Properties predicted by machine learning for materials that may not exist.

CaBi$_2$ contact to SiGe(100) by ML-DFT (r2SCAN) → interface energy 0.21 J/m²
VB contact to AlGaN$_2$(000$\bar{1}$) by ML-DFT (r2SCAN) → interface energy 2.17 J/m²
TiCo$_2$Ga contact to ZnSe(001) by ML-DFT (r2SCAN) → interface energy 0.95 J/m²
NbN contact to 6H-SiC(0001) by ML-DFT (r2SCAN) → interface energy -0.13 J/m²
TaCo$_3$ contact to AlN(10$\bar{1}$0) by ML-DFT (r2SCAN) → interface energy 2.74 J/m²
Er$_3$Si$_5$ contact to AlN(0001) by ML-DFT (r2SCAN) → interface energy 1.24 J/m²
ZrNi contact to 3C-SiC(110) by ML-DFT (r2SCAN) → interface energy 1.58 J/m²
ZrAg contact to ZnTe(001) by ML-DFT (r2SCAN) → interface energy -0.09 J/m²